Neural-network predictions:

Sr3Ge6O9N4 (P3, no. 143) by ML-r2SCAN → effective mass of electrons 0.4 m0
a-Ga–Ti–Al–O (21.3 at.% Ga, 13.4 at.% Ti, 2.6 at.% Al and 62.7 at.% O) by ML-r2SCAN (remark: a learned potential made the glass) → predicted band gap (tail states included) 3.2 eV
LiZr2Ni4Pd2Ag3 (Cm), (010) surface by ML-r2SCAN → surface formation energy 1.6 J m⁻²
In2Ge2O7(111) [C2/m] on top of LiI(110) [Fm-3m] by ML-r2SCAN+rVV10 with HSE06 band edges → valence-band offset (In2Ge2O7 minus LiI) -2.4 eV
CaHI(001) [P4/nmm] contacted by Au(100) [Fm-3m] by ML-r2SCAN+rVV10 with HSE06 band edges (remark: this method failed a lab check) → n-type SBH 1.6 eV
a-Si–Sc–Y–O–N (18.8 at.% Si, 18 at.% Sc, 4.1 at.% Y, 35.4 at.% O and 23.6 at.% N) by ML-r2SCAN (remark: a learned potential made the glass) → formation energy per atom (ΔEf) -2.5 eV atom⁻¹
Ba2ScSbO6 (P1) by ML-r2SCAN+rVV10 → predicted energy gap 4.1 eV
Cr5GaCu4 (P4/mmm) by ML-r2SCAN → predicted energy gap 0.0 eV
olivine-type LiScGeO4, 300 K by ML-r2SCAN → lattice contribution to thermal conductivity in the isotopically pure limit 4 W/(m K)
Ra3Fe3SbSi2O14 (P321, no. 150), 300 K by ML-r2SCAN+U → lattice contribution to thermal conductivity in the isotopically pure limit 2.1 W/(m K)
Sr2GaGeN (P21/m), Li on Sr's site by ML-HSE06 (remark: further charges may be stable) → transition level ε(+1/0) measured from the VBM 0.0 eV
Cu6Zn3As4Se12 (R3, no. 146) by ML-r2SCAN+rVV10 → incompressibility 63 GPa